Estimates, from a fitted model

Columns: ML-estimated volume per atom [Å³]; ML-estimated Young's modulus [gigapascals]; ML-estimated Debye temperature [K]
Cr2Sr3O9 14.18 73 350
HgH2Ga2BrN3 14.64 67 260
SnH6C3Br3NO 15.71 14 170
Na2Ho2B2SeO10 11.94 110 440
Cs2HoBr6 36.6 17 120
ordered AgGaTe1.5Se0.5 28.2 47 180
CoCaP2S7 21.4 45 270
HfAs3 19.07 150 320
Ba5B8Zn4S21 21.6 50 270
Ca4GaCu2As5 21.5 90 300
InP2B5H10Br2O10 12.27 31 290
NdHTeO5 12.02 130 400
Mg19Er15 26.4 59 240
AlH9C3 10.14 15 330
KRe3O4Br2 20.1 56 190
AlLiCs2As2 (space group Cmce) 29.1 37 190